Cs4Hf5O12 (No. 164) by ML-r2SCAN -> compression modulus 87 GPa
Ba2CuO2F2 (No. 42) by ML-r2SCAN -> compression modulus 78 GPa
Y5Al20Zn11Fe2Co (No. 9) by ML-r2SCAN -> compression modulus 95 GPa
TaOsMgZn (No. 216) by ML-r2SCAN -> compression modulus 179 GPa
Hf15InN14 (P4/mmm) by ML-r2SCAN -> compression modulus 251 GPa
K2LiLuH6 (No. 166) by ML-r2SCAN+rVV10 -> compression modulus 22.6 GPa
Hf3Tc2SbPd7Au (No. 12) by ML-r2SCAN -> compression modulus 187 GPa
RbS2IO8 (No. 12) by ML-r2SCAN+U+rVV10 -> compression modulus 22.3 GPa
Ni2PtSb (P4/mmm) by ML-r2SCAN -> compression modulus 192 GPa
SeNi12In2Ir13 (No. 119) by ML-r2SCAN+rVV10 -> compression modulus 256 GPa
YN2Si2 (No. 139) by ML-r2SCAN -> compression modulus 160 GPa
Li2ScHfN3 (No. 10) by ML-r2SCAN -> compression modulus 160 GPa